| crystal | method | remark | reversible work of separation per unit interface area [J/m^2] |
|---|---|---|---|
| FeOCl in bilayer form | ML-r2SCAN+rVV10 | this method failed a lab check | 0.222 |
| Ca(OH)₂(H₂O) in bilayer form | ML-r2SCAN+rVV10 | this method failed a lab check | 0.580 |
| KF(H₂S)₂ in bilayer form | ML-r2SCAN+rVV10 | this method failed a lab check | 0.363 |
| Sr₂FeO₃Br in bilayer form | ML-r2SCAN+rVV10 | this method failed a lab check | 0.324 |